Machine-learning estimates for real and hypothetical materials (not first-principles results):

[ML-DFT-r2SCAN] La2Sn9Sr in R-3m: interband ε2 (0.5 eV) = 125